Crystal & Space group & Functional & Remark & Highest Γ-point phonon frequency [1/cm] \\
\hline
As16 S3 Te21 & C2/m, no. 12 & ML-DFT-r2SCAN & without LO-TO splitting & 288 \\